Machine-learning estimates, not calculations

crystal	functional	work of interfacial separation [J/m^2]
Ni₃Se₂(011̄2) on top of NiSi(111)	surrogate r²SCAN+rVV10	1.38